1. glassy Sb0.5W0.36Mg0.14: ML-r²SCAN+rVV10 (remark: a learned potential made the glass) density 9.20 g/cm³
2. Ga2F3 (space group C2/m): ML-DFT (r2SCAN) static permittivity 21.1
3. alpha-W, single titanium impurity atom: ML-DFT (r2SCAN) heat of solution from its element -0.75 eV
4. Zr3SiO8 (space group I-42m), In at the Zr position: ML-r²SCAN with HSE06 band edges (remark: further charges may be stable) transition level above valence band (+1/0) 0.71 eV
5. Zr3AlN(021) on CoS2(100): ML-r²SCAN+rVV10 (remark: this method failed a lab check) work of separation 3.39 J/m²
6. Ca4GeP4 (space group P42/nmc), C at the P position: ML-hybrid DFT (HSE06) (remark: further charges may be stable) transition level above valence band (+1/0) 0.36 eV
7. amorphous Hf81Lu10Ta5Al4 oxide: ML-r²SCAN with HSE06's shift (remark: a learned potential made the glass; this method failed a lab check) predicted Tauc gap 5.27 eV
8. GaAs0.5Sb0.5/In0.0625Ga0.9375Sb interface on a (001) InAs substrate: ML-HSE06 with spin–orbit coupling (remark: this method failed a lab check) electron barrier from the first layer into the second 0.38 eV
9. NdTl2VTe3O13 (space group C2/m): ML-hybrid DFT (HSE06) electronic permittivity 4.12
10. glassy Se0.47Ga0.22Te0.16Si0.15: ML-r²SCAN+rVV10 (remark: a learned potential made the glass) density 4.30 g/cm³
11. Ba3Mg2Zr2Au2 (space group P-42m): ML-DFT (r2SCAN) plasma frequency 1.98 eV
12. Ba2MnSnO6 (space group Fm-3m): ML-r²SCAN+U hole mass 2.01 m_e
13. Sc3MnSe2 (space group Immm), (105) surface: ML-DFT (r2SCAN) work function 3.29 eV
14. glassy Ga0.42Si0.32Al0.26O1.66: ML-r²SCAN+rVV10 (remark: a learned potential made the glass) Young's modulus 94 GPa
15. YNi/AlGaN2(0001) interface: ML-r²SCAN with HSE06 band edges (remark: this method failed a lab check) electron barrier 0.98 eV
16. amorphous Ga71Te29: ML-r²SCAN with HSE06's shift (remark: a learned potential made the glass; this method failed a lab check) predicted Tauc gap 0.74 eV
17. Nb3Mo3Si2 (space group R32): ML-DFT (r2SCAN) energy of formation -0.44 eV per atom
18. Ba4Ce2RuSbO12 (space group C2/m): ML-r²SCAN and HSE06 static permittivity 24.8
19. β-Al1.25Ga0.75O3/β-Al0.75In0.5Ga0.75O3 interface on a (001) β-Al0.25Ga1.75O3 substrate: an ML model of a dielectric-dependent hybrid with spin–orbit coupling (remark: this method failed a lab check) electron barrier from the first layer into the second -1.10 eV
20. WN/a-HfSiO4 stack: ML-DFT (r2SCAN) (remark: a learned potential made the glass) unrelaxed work of separation 1.28 J/m²
21. Mg4Pd5Pt4 (space group I4/m): ML-DFT (r2SCAN) plasma frequency 3.62 eV
22. Ta4Al3 (space group P6/mmm), neutral Ta vacancy, Ta-rich: ML-DFT (r2SCAN) defect formation energy 2.11 eV
23. Ca6Ti2Ge3Rh4 (space group Fdd2): ML-DFT (r2SCAN) predicted band gap 0.00 eV
24. bcc Nb, single gallium impurity atom: ML-DFT (r2SCAN) heat of solution from its element -0.79 eV